{"compound": "orthorhombic Gd3NS3 (100)", "space_group": "Pnma, No. 62", "method": "ML-r2SCAN", "IP [eV]": 5.25}